Estimated by a model fitted to DFT

4H-SiC, complex of a Pd atom occupying a C lattice site and a Pd atom occupying a C lattice site by surrogate HSE06 hybrid DFT → pair binding energy (Pd<sub>C</sub><sup>1-</sup> + Pd<sub>C</sub><sup>0</sup> ⇌ (Pd<sub>C</sub>–Pd<sub>C</sub>)<sup>1-</sup>, positive means attraction) 1.15 eV